These calculated values have been blurred a little, so none is exact.

For S on O's site next to a vacancy of O in monoclinic HfO2 (P21/c) (remark: a level of S_O–v_O may be missing), approximate PBE0 gives the E_bind (S_O× + Vac_O•• ⇌ (S_O-Vac_O)••, isolated defects minus complex) as about 1.5 eV.
In the case of the (Vac_P + S_P) complex in cubic GaP (remark: S_P–v_P can rearrange into a lower defect; v_P can rearrange into a lower defect), the E_bind (S_P• + Vac_P• ⇌ (S_P-Vac_P)••, isolated defects minus complex) from approximate HSE06 is about -0.11 eV.
We report the approximate HSE06 E_bind (F_O• + La_Al• ⇌ (F_O-La_Al)••, isolated defects minus complex) for the (La_Al + F_O) complex in alpha-Al₂O₃ (R3̄c) as about -0.30 eV.
With exchange and correlation described by approximate HSE06, the E_bind (Zn_Ga′ + Vac_P• ⇌ (Zn_Ga-Vac_P)×, isolated defects minus complex) for the (Vac_P + Zn_Ga) complex in zinc-blende GaP (remark: v_P can rearrange into a lower defect) is 1.17 eV.
For the (Ga_Sn + F_O) complex in α-SnO, we find the approximate HSE06 E_bind (Fermi energy at mid-gap, isolated defects minus complex) to be about 0.55 eV.
Going by approximate HSE06, the E_bind (Vac_Si× + Fᵢ• ⇌ (Vac_Si-Fᵢ)•, isolated defects minus complex) for the (Fᵢ + Vac_Si) complex in diamond cubic Si (Fd3̄m) should be 2.16 eV.
In the approximate PBE0 description of a vacancy of Al next to interstitial H in wurtzite AlN (P63mc) (remark: v_Al can rearrange into a lower defect), the E_bind (Vac_Al′ + Hᵢ• ⇌ (Vac_Al-Hᵢ)×, isolated defects minus complex) is 3.4 eV.
Evaluating the E_bind (C_Al× + C_Al× ⇌ (C_Al-C_Al)×, isolated defects minus complex) for the (C_Al + C_Al) complex in sapphire (Al₂O₃) (remark: the host may rearrange around C_Al–C_Al(0); C_Al–C_Al(0) may not be converged) with approximate r2SCAN gives about 4.8 eV.
Based on approximate HSE06, the E_bind (Al_Ga× + N_O••• ⇌ (Al_Ga-N_O)•••, isolated defects minus complex) for the (N_O + Al_Ga) complex in beta-Ga₂O₃ (C2/m) (remark: Al_Ga–N_O(+3) has rearranged away from the named sites) is estimated at 0.2 eV.
Density functional theory with approximate PBE0 puts the E_bind (Si_Ge× + Vac_Ge× ⇌ (Si_Ge-Vac_Ge)×, isolated defects minus complex) for the (Vac_Ge + Si_Ge) complex in hexagonal GeO₂ (remark: Si_Ge–v_Ge(0) has rearranged away from the named sites; the host may rearrange around Si_Ge–v_Ge(0); Si_Ge–v_Ge can rearrange into a lower defect; v_Ge can rearrange into a lower defect) at about 0.77 eV.
The entry for the (Si_B + Si_B) complex in hexagonal BN records the approximate PBE0 E_bind (Si_B× + Si_B× ⇌ (Si_B-Si_B)×, isolated defects minus complex) as about 0.71 eV.
In the case of a vacancy of Si next to interstitial F in zinc-blende SiGe (F-43m, an ordered alloy) (remark: v_Si–F_i(+1) can rearrange into a lower defect; F_i(+1) can rearrange into a lower defect; F_i can rearrange into a lower defect), the E_bind (Vac_Si× + Fᵢ• ⇌ (Vac_Si-Fᵢ)•, isolated defects minus complex) from approximate r2SCAN is 1.63 eV.
As for the (Vac_O + F_O) complex in hexagonal La₂O₃ (P3̄m1), the E_bind (F_O′ + Vac_O′′ ⇌ (F_O-Vac_O)′′′, isolated defects minus complex) with approximate PBE0 comes out at -0.01 eV.
Result for the (Sn_Si + C_Si) complex in alpha-quartz SiO₂ (P3₂21), approximate HSE06 level, E_bind (C_Si× + Sn_Si× ⇌ (C_Si-Sn_Si)×, isolated defects minus complex): 0.51 eV.
The predicted E_bind (Fermi energy at the conduction band edge, isolated defects minus complex) for the (C_N + B_Si) complex in β-Si₃N₄, using approximate HSE06, is -1.2 eV.
Next is N on O's site next to interstitial H in beta-Ga2O3 (C2/m), where approximate HSE06 puts the E_bind (N_O• + Hᵢ• ⇌ (N_O-Hᵢ)••, isolated defects minus complex) at -0.24 eV.
Evaluating the E_bind (Fermi energy at the conduction band edge, isolated defects minus complex) for Bi on Si's site next to a vacancy of Si in diamond cubic Si (Fd-3m) (remark: the host may rearrange around v_Si(-2)) with approximate HSE06 gives about 1.90 eV.
For the (Sn_C + Si_C) complex in diamond (C), the E_bind (Si_C× + Sn_C× ⇌ (Si_C-Sn_C)×, isolated defects minus complex) expected from approximate HSE06 is -3.55 eV.
